Surrogate-model predictions

ScPd3(110) grown on CsO(011); ML-r2SCAN+rVV10 (remark: this method failed a lab check: work of separation); work of separation W_sep: 0.61 J/m2